Estimates for ideal, clean interfaces

Compound, Method, Work of separation W_sep [J/m2]
P63/mmc Ru(0001) on a Cmcm Fe3Al2Si4(010) substrate, ML-estimated r2SCAN+rVV10, 4.3